Neural-network predictions (not simulated directly):

Compound; Space group; Method; Result
tetragonal TaCo6Al; P4/mmm, #123; ML-r2SCAN; ρ0λ along the best axis 11.8 ×10⁻¹⁶ Ω m²
monoclinic La3Zn4In2; C2/m, #12; ML-r2SCAN; magnetic moment 0.040 μ_B/atom